Surrogate-model predictions

Within ML-estimated r2SCAN+rVV10, the Y3Ge5(001) (Fdd2)/Pd3Te2(010) (Cmcm) interface is found to have a separation work of 2.1 J/m2.
Within ML-estimated r2SCAN+rVV10, the RuGe(100) (P213)/Cs2PtCl6(100) (Fm-3m) interface is found to have a separation work of 0.37 J/m2.
Within ML-estimated r2SCAN+rVV10, the MoN(10-10) (P63mc)/La2Si2O7(001) (P21/c) interface (remark: this method failed a lab check: work of separation) is found to have a separation work of 1.58 J/m2.
the MgAu(111) (Pm-3m)/Be(0001) (P63/mmc) interface was studied in ML-estimated r2SCAN+rVV10, where its separation work equals 2.35 J/m2.
the Co2MnAl(111) (Fm-3m)/TaN(10-10) (P-62m) interface was studied in ML-estimated r2SCAN+rVV10, where its separation work equals 4.57 J/m2.
P-6m2 WN(0001) on P63/mmc Be(10-11) was studied in ML-estimated r2SCAN+rVV10, where its separation work equals 5.51 J/m2.
Within ML-estimated r2SCAN+rVV10, the TlSbTe2(01-12) (R-3m)/Ge(111) (Fd-3m) interface is found to have a separation work of 1.07 J/m2.
Within ML-estimated r2SCAN+rVV10, Cmcm NiB(010) on Pnnm Pd2B(010) is found to have a separation work of 2.96 J/m2.
Within ML-estimated r2SCAN+rVV10, the HoHg(111) (Pm-3m)/NbSe2(0001) (P63/mmc) interface is found to have a separation work of 2.27 J/m2.
Within ML-estimated r2SCAN+rVV10, the PtS(101) (P42/mmc)/InSe(0001) (P63/mmc) interface is found to have a separation work of 0.28 J/m2.
Within ML-estimated r2SCAN+rVV10, P6/mmm CoSn(20-21) on P4/mmm FePt(101) is found to have a separation work of 3.12 J/m2.
the PrHg(110) (Pm-3m)/PrAlO3(10-14) (R-3c) interface was studied in ML-estimated r2SCAN+rVV10 (remark: this method failed a lab check: work of separation), where its separation work equals 1.34 J/m2.
Within ML-estimated r2SCAN+rVV10, the TaTe4(100) (P4/mcc)/Co2MnGa(110) (Fm-3m) interface is found to have a separation work of 1.45 J/m2.
the CuAu3(111) (Pm-3m)/Ti2O(01-11) (P-3m1) interface was studied in ML-estimated r2SCAN+rVV10, where its separation work equals 2.96 J/m2.
the PtGeSe(010) (Pca21)/AuI(001) (P42/ncm) interface was studied in ML-estimated r2SCAN+rVV10, where its separation work equals 0.33 J/m2.
Within ML-estimated r2SCAN+rVV10, P63/mmc MnSb(10-10) on Pm-3m BaSnO3(100) (remark: this method failed a lab check: work of separation) is found to have a separation work of 1.1 J/m2.